Estimated by a model fitted to DFT

{"formula": "α-aluminum oxide", "sg": "No. 167", "case": "Sr_Al–Y_Al center", "xc": "ML-predicted HSE06 hybrid DFT", "remark": "shallow levels aren't counted", "transition level ε(-1/0) measured from the VBM [eV]": 1.3}
{"formula": "monoclinic hafnia", "case": "In_Hf–Li_Hf center", "xc": "ML-HSE06 hybrid DFT", "remark": "shallow levels aren't counted", "transition level ε(-4/-2) measured from the VBM [eV]": 2.13}